In place of calculations or measurements, all entries below give a machine-learned model's estimate of what the named method would yield. Some random noise has been added.

The ML-HSE06 data give the pair stabilization energy (energy saved by combining two neutral defects into a neutral complex) for Au substituting for Mg adjacent to one H atom in an interstitial position in rock-salt MgO as about 5.7 eV.
With exchange and correlation described by ML-r2SCAN, the segregation energy (dopant energy at the best interface site minus that inside the semiconductor) for the Sn_Ge substitutional defect where Er3Si5 (AlB2 type with ordered vacancies) meets Ge(001) (remark: an idealized interface) is -0.2 eV.
The ML-HSE06 result for the interstitial-to-cluster binding energy of the dopant-decorated vacancy Mg4V in Si with a single W interstitial attached (remark: all defects neutral) is 2.37 eV.
Within the ML-r2SCAN approximation, the relaxed adhesion energy (work per area to split the interface, minimized over which surface keeps the impurity) for the W(110)/Ti5Si3(10-10) (Mn5Si3 structure) interface after the addition of a sheet density of 1.1e15 Mn atoms per cm² (remark: not checked against measurements) takes the value about 4.5 J/m².
Next is a layer of CuAu(101) on a substrate of rutile-type SnO2(101) with Mn at 11.0 atoms per nm² sandwiched between them (remark: this method failed a lab check: a work of adhesion's change between two substrates), where ML-r2SCAN+rVV10 puts the relaxed film-substrate work of separation at about 1.9 J/m².
The ML-r2SCAN prediction for the relaxed separation work of a film of Ca(001) on β-gallia-type Ga2O3(100) with 5.7 atoms of H per square nanometre at the interface (remark: not checked against measurements) is about 1.25 J/m2.
Checked the ML-HSE06 pairwise binding energy for the Au_Ge substitutional defect and substitutional Ba on the Ge site in adjacent positions in the germanium lattice (remark: all defects neutral) and got about 1.62 eV.
The ML-HSE06 prediction for the binding energy (neutral pair relative to its separate neutral parts, positive if bound) of a complex of the Sc-on-Ca substitution and Ta at an interstitial site at nearest-neighbour separation in fluorite CaF2 is about -0.18 eV.
The neutral-state binding energy obtained with ML-HSE06 for a complex of one Pd atom adsorbed on the sheet and Te occupying one S site at nearest-neighbour separation in monolayer MoS2 is 0.31 eV.
